Surrogate-model predictions (not calculations)

With ML-r²SCAN, we obtain for CScSeZr (P-6m2) a C<sub>33</sub> of 283 GPa.